formula & space group & case & theory & remark & result \\
\hline
amorphous Hf90Ni10 oxide & - & - & ML-r2SCAN+rVV10 & a learned potential made the glass & formation energy per atom -3.61 eV/atom \\
Mg2Sn & Fm-3m & at 300 K & ML-r2SCAN meta-GGA & - & phonon thermal conductivity of the isotopically pure crystal 8.7 W/m·K \\
cubic AlMo$_{4}$Se$_{8}$ & F-43m, No. 216 & Al diffusing interstitially, ion charge: 2, path: the easiest & ML-r2SCAN on a learned potential's paths & - & activation barrier for hopping 0.86 eV \\
tetragonal AgCd$_{2}$InS$_{4}$ & I-42m, No. 121 & neutral missing Ag atom (VAg), Ag-rich & ML-r2SCAN+rVV10 & - & formation energy 1.34 eV \\